Surrogate-model predictions for materials that may not exist

Calculations on CsTlSiTe2S in C2/m with ML-DFT-r2SCAN yield a CBM effective mass of 1.0 m0.
With ML-DFT-r2SCAN, we obtain for cubic Rb2NaInH6 (rubidium sodium indium hydride) in Fm-3m a CBM effective mass of 0.3 m0.
Calculations on triclinic C9H10HoN3O9 in P-1 with ML-r2SCAN+rVV10 yield a CBM effective mass of 8 m0.
With ML-DFT-r2SCAN, we obtain for rhombohedral MgGa2O4 (magnesium gallium oxide) in R3m a CBM effective mass of 0.3 m0.
With ML-r2SCAN+rVV10, we obtain for rhombohedral CsTl2LaBr6 (cesium thallium lanthanum bromide) in R3 a CBM effective mass of 19 m0.
Calculations on orthorhombic CsLiS (cesium lithium sulfide) in Pnma with ML-r2SCAN+rVV10 yield a CBM effective mass of 0.4 m0.
Calculations on RbPbHgBr5 in C2/c with ML-r2SCAN+rVV10 yield a CBM effective mass of 0.7 m0.
Calculations on Gd3BeIn9MoO22 in Pnma with ML-r2SCAN, without spin-orbit coupling, over all directions yield a CBM effective mass of 0.7 m0.
Calculations on monoclinic NaCu3F7 (sodium copper fluoride) in C2/c with ML-DFT-r2SCAN yield a CBM effective mass of 11 m0.
With ML-r2SCAN+U, we obtain for MnAlCoSbW3O14 in P-4 a CBM effective mass of 6 m0.
With ML-r2SCAN+rVV10, we obtain for triclinic C18H14F4B2O2 in P-1 a CBM effective mass of 4 m0.
Calculations on monoclinic K2TaBr2Cl4 in C2/m with ML-r2SCAN+rVV10 yield a CBM effective mass of 3 m0.
Calculations on monoclinic Sr2HgI4 (strontium mercury iodide) in C2/c with ML-r2SCAN+rVV10 yield a CBM effective mass of 0.9 m0.
Calculations on tetragonal CsBaPaO4 (cesium barium protactinium oxide) in I4mm with ML-DFT-r2SCAN yield a CBM effective mass of 17 m0.
Calculations on triclinic Tl3AsS4 in P-1 with ML-r2SCAN+rVV10 yield a CBM effective mass of 0.7 m0.
With ML-r2SCAN+rVV10, we obtain for triclinic Cu2Au2S7 (copper gold sulfide) in P1 a CBM effective mass of 0.6 m0.